1. interface of BiSc0.25Ga0.75O3 with LaSc0.5Al0.5O3, coherently strained to (001)-oriented K0.5Ag0.5NbO3: an ML model of a dielectric-dependent hybrid + SOC (remark: this method failed a lab check) electron barrier from the first layer into the second 2.0 eV
2. interface of barium stannate with LaSc0.75Al0.25O3, coherently strained to (001)-oriented KTaO3: an ML model of a dielectric-dependent hybrid + SOC (remark: this method failed a lab check) electron barrier from the first layer into the second 3.3 eV
3. interface of CaTi0.75Hf0.25O3 with sodium antimonate, coherently strained to (001)-oriented K0.5Na0.5TaO3: an ML model of a dielectric-dependent hybrid + SOC (remark: this method failed a lab check) electron barrier from the first layer into the second -1.7 eV
4. interface of lead titanate with bismuth scandate, coherently strained to (001)-oriented LaAlO3: an ML model of a dielectric-dependent hybrid + SOC (remark: this method failed a lab check) electron barrier from the first layer into the second 1.1 eV